ML estimates (not simulated directly)

ML-HSE run on glassy silicon magnesium oxynitride (Si₀.₅₂Mg₀.₄₈O₁.₀₆₈N₀.₃₀₁) (remark: a learned potential made the glass) finished: predicted Eg including tail states = 4.32 eV
ML-HSE06 with spin–orbit coupling run on interface of In₀.₂₅Al₀.₇₅As₀.₄₃₇₅Sb₀.₅₆₂₅ with AlAs₁₋ₓSbₓ (x = 0.5625) on a (001) InP substrate (remark: this method failed a lab check) finished: ΔEv (In₀.₂₅Al₀.₇₅As₀.₄₃₇₅Sb₀.₅₆₂₅ relative to AlAs₀.₄₃₇₅Sb₀.₅₆₂₅) = 0.21 eV
ML-r2SCAN+rVV10 run on H11Os4C4N5O4 (P-1) finished: predicted band-gap energy = 0.87 eV
ML-r2SCAN+rVV10 run on rubidium cerium sulfide RbCeS₂ (R3̄m, no. 166) finished: electron effective mass = 2.47 m_0
ML-r²SCAN run on palladium nickel selenide Pd₁₄NiSe (P4/mmm, no. 123) finished: K0 = 172 GPa
ML-HSE run on glassy silicon yttrium aluminum oxynitride (Si₀.₆₇Y₀.₂₆Al₀.₀₇O₁.₅₉₈N₀.₁₅₈) (remark: a learned potential made the glass) finished: predicted Eg including tail states = 5.08 eV
ML-HSE run on calcium hafnium selenide Ca₂Hf₃Se₈ (Pmmm, no. 47) finished: optical dielectric constant = 6.91
ML-r2SCAN and r2SCAN+rVV10 run on magnesium gallium arsenide Mg₃Ga₈As₁₀ (P3m1, no. 156) finished: optical dielectric constant = 10.9
ML-r2SCAN+rVV10 with HSE06 band edges run on monolayer SnS2 on Pt(111) (remark: this method failed a lab check) finished: n-SBH = 0.33 eV
ML-r²SCAN run on Ag₂MnSiS₄ (I4̄2m, no. 121) finished: electron effective mass = 0.44 m_0
ML-r2SCAN+rVV10 run on NaSc₂HfO₂N₂ (R3̄m, no. 166) finished: K0 = 166 GPa
ML-r²SCAN run on Gd-Co-In compound GdCo₂In (I4/m, no. 87) finished: plasma frequency ωp = 2.39 eV
ML-r²SCAN run on Ta3Zn3Cr2Ir2F30 (Cm) finished: K0 = 30.2 GPa
ML-HSE run on C₆H₁₈ClN₃O₇S (P31c, no. 159) finished: predicted band-gap energy = 6.93 eV
ML-r2SCAN+rVV10 run on PdH₆N₆O₅ (Pm, no. 6) finished: electron effective mass = 7.2 m_0
ML-r2SCAN+rVV10 run on Pt(111)/Co2Si-type Ni₂Si(100) interface (remark: this method failed a lab check) finished: interfacial cleavage energy = 3.89 J m⁻²
ML-r²SCAN run on Sc₂GeS₄ (Pnma, no. 62) finished: shear modulus = 30.2 GPa
ML-r²SCAN run on Ni-Sn compound Ni₅Sn₂ (Pnma, no. 62), (102) face finished: work function φ = 4.58 eV
ML-HSE run on Sr3CdB8S19 (Pm), Sr vacancy (remark: further charges may be stable) finished: (0/-1) acceptor level above the valence band = 0.76 eV
ML-r²SCAN run on Sr2InAlO5 (I4/mmm), Sr and In on each other's sites, charge: 0 finished: total energy change on exchanging the positions of two nearby atoms = 2.35 eV
ML-HSE run on strontium magnesium platinum oxide Sr₃MgPtO₆ (R3̄c, no. 167), N at the O position (N_O) (remark: further charges may be stable) finished: (0/-1) acceptor level above the valence band = 2.06 eV
ML-HSE run on SrMg2BiN (C2) finished: optical dielectric constant = 9.1
ML-r2SCAN with HSE06 band edges run on CuTe on top of diamond(111) (remark: this method failed a lab check) finished: n-SBH = 3.96 eV
ML-HSE run on Pb₂ZnSi₂O₇ (P4₂/mnm, no. 136) finished: predicted band-gap energy = 4.34 eV